Estimated by a model fitted to DFT

theta-Al2O3 (C2/m), Si–Sn defect pair (Si_Al–Sn_Al) / estimated HSE06 / binding energy for Fermi energy at the conduction band edge (positive if bound): 0.58 eV
wurtzite GaN (P63mc), Mn–Ta defect pair (Mn_Ga–Ta_Ga) / estimated HSE06 / binding energy for Mn_Ga^{0} + Ta_Ga^{+2} → (Mn_Ga-Ta_Ga)^{+2} (positive if bound): 0.32 eV
4H-CSi, Cl–S defect pair (Cl_Si–S_Si) / ML-predicted HSE06 / binding energy for neutral defects (positive if bound): 1.67 eV
diamond cubic Si, vacancy–N defect pair (Vac_Si–N_i) / ML-HSE06 / binding energy for Vac_Si^{0} + N_i^{0} → (Vac_Si-N_i)^{0} (positive if bound): 2.83 eV
polar orthorhombic HfO2 (Pca21), Na–Ti defect pair (Na_Hf–Ti_Hf) / ML-predicted HSE06 / binding energy for Na_Hf^{-3} + Ti_Hf^{0} → (Na_Hf-Ti_Hf)^{-3} (positive if bound): 0.4 eV
baddeleyite (O2Zr), F–Mn defect pair (F_i–Mn_i) / surrogate HSE06 / binding energy for F_i^{0} + Mn_i^{+3} → (F_i-Mn_i)^{+3} (positive if bound): 0.95 eV
monoclinic Ga2O3, Cl–Cr defect pair (Cl_O–Cr_i) / surrogate HSE06 / binding energy for Cl_O^{+1} + Cr_i^{+3} → (Cl_O-Cr_i)^{+4} (positive if bound): -1.24 eV
molybdenite (MoS2) (P63/mmc), Te–Mn defect pair (Te_S–Mn_i) / surrogate HSE06 / binding energy for neutral defects (positive if bound): -0.03 eV
ZB AsGa, Zn–Cl defect pair (Zn_Ga–Cl_i) / surrogate HSE06 / binding energy for Fermi energy at the conduction band edge (positive if bound): -0.12 eV